Properties predicted by machine learning for real and hypothetical materials (not simulated directly):

| crystal | space group | theory | η_max of an ideal 0.5 μm thick solar cell (direct transitions only) [%] |
|---|---|---|---|
| C24H24Al2O6 | P-1 | ML-r2SCAN+rVV10 shifted to the HSE06 gap | 0.5 |
| Cs2CaTa6Cl18 | R-3 | ML-r2SCAN shifted to the HSE06 gap | 16.4 |
| CaTe3 | P-421m | ML-r2SCAN+rVV10 shifted to the HSE06 gap | 24.5 |
| CdH2SBr2 | Cmc21 | ML-r2SCAN+rVV10 shifted to the HSE06 gap | 0.0 |
| hexagonal Ca2OS | P63/mmc | ML-r2SCAN+rVV10 shifted to the HSE06 gap | 0.0 |
| double perovskite LiLa2TaO6 | - | ML-r2SCAN shifted to the HSE06 gap | 0.0 |
| monoclinic SrNi2O4 | P21/m | ML-r2SCAN+U shifted to the HSE06 gap | 13.9 |
| triclinic P12H9F3N2Ge | P-1 | ML-r2SCAN+rVV10 shifted to the HSE06 gap | 4.3 |